Calculated results with some random noise added

approximate HSE predicts that Sc on Hf's site next to interstitial Li in monoclinic HfO2 in P21/c (remark: some electrons of Sc_Hf–Li_i(-1) may be the host's own; at or just beyond a band edge in HSE06) has a trap level E_t − E_v (-1/-2) of 6.08 eV.